Machine-learning estimates, not calculations

Formula	Space group	System	Theory	Remark	Result
zinc-blende ZnS	F-43m	complex of an Ag atom occupying a Zn site and interstitial K	ML-HSE06	-	fixed-charge binding energy for Ag_Zn(0) + K_i(+1) → Ag_Zn–K_i(+1) 0.33 eV
4H-SiC	-	complex of an Al atom occupying a Si site and interstitial F	ML-HSE06	shallow levels aren't counted	location of ε(0/-2) above the valence band edge 1.59 eV
hexagonal La2O3	-	C_La-C_O complex	surrogate HSE06	shallow levels aren't counted	transition level below conduction band (+5/+3) 2.68 eV
zinc-blende CdTe	F-43m	Cl on Te's site next to Cu on Cd's site	ML-estimated HSE06	-	binding energy (positive if they attract) (Fermi level at the conduction band's bottom) 0.51 eV